# Properties predicted by machine learning (not first-principles results)

We ran ML-r²SCAN on Ca6NiAs5 (space group P63/mcm) and found that its cohesive energy is 3.76 eV/atom.
We ran ML-r²SCAN on Na₂Zn(CO₃)₂ (space group R3̄) and found that its cohesive energy is 5.02 eV/atom.
We ran ML-r²SCAN on Tl2Ge2Se5 (space group Cmcm) and found that its cohesive energy is 3.12 eV/atom.
When AgCaPd6 (space group Fm-3m) is calculated with ML-r²SCAN, the cohesive energy is 3.92 eV/atom.
When Ca₃Ag₁₀Sn₄Sb₈Pd₅ (space group I4̄2m) is calculated with ML-r²SCAN, the cohesive energy is 3.31 eV/atom.
When CdInGa₂AsTeS₃ (space group P1) is calculated with ML-r²SCAN, the cohesive energy is 3.20 eV/atom.
We ran ML-r²SCAN on Ti₄MnTe₄ (space group I4/m) and found that its cohesive energy is 4.14 eV/atom.
When YCo4Al (space group Cmmm) is calculated with ML-r²SCAN, the cohesive energy is 4.66 eV/atom.
When YNaSnSe₃ (space group P3m1) is calculated with ML-r²SCAN+rVV10, the cohesive energy is 4.25 eV/atom.
We ran ML-r²SCAN+rVV10 on Ge5SeS4 (space group Cm) and found that its cohesive energy is 3.77 eV/atom.
We ran ML-r²SCAN on Pr₂C₂Sn (space group C2/m) and found that its cohesive energy is 5.88 eV/atom.
When MoGa₁₅Si₈Te₈ (space group C2) is calculated with ML-r²SCAN+rVV10, the cohesive energy is 3.54 eV/atom.
When Lu₂H₂IBr₂Cl (space group I4₁/a) is calculated with ML-r²SCAN+rVV10, the cohesive energy is 4.11 eV/atom.
We ran ML-r²SCAN on La₂RuIr₃Li₄ (space group P4̄m2) and found that its cohesive energy is 4.56 eV/atom.
We ran ML-r²SCAN on Hf₅InSb₃ (space group P6₃/mcm) and found that its cohesive energy is 5.17 eV/atom.
When Sr₆IrAs₂ (space group P6̄2m) is calculated with ML-r²SCAN+rVV10, the cohesive energy is 3.58 eV/atom.
We ran ML-r²SCAN+rVV10 on Sr₃B₂N₄ (space group P4/mmm) and found that its cohesive energy is 5.46 eV/atom.
When V₇Ni (space group P4/mmm) is calculated with ML-r²SCAN, the cohesive energy is 4.74 eV/atom.
When Au₂PbS₃ (space group Imm2) is calculated with ML-r²SCAN+rVV10, the cohesive energy is 3.44 eV/atom.
When TaIr4Zn (space group P4/nmm) is calculated with ML-r²SCAN, the cohesive energy is 6.74 eV/atom.
When ZnAl₂SiAs₄ (space group I4̄2m) is calculated with ML-r²SCAN, the cohesive energy is 3.55 eV/atom.
We ran ML-r²SCAN on Na₁₁Ta₈Pd₃C₁₅ (space group R3m) and found that its cohesive energy is 5.70 eV/atom.
When Pd₈Cu₂Bi (space group C2/m) is calculated with ML-r²SCAN, the cohesive energy is 4.04 eV/atom.
When LaIr₄Ga₃Sb₉ (space group R3) is calculated with ML-r²SCAN+rVV10, the cohesive energy is 4.51 eV/atom.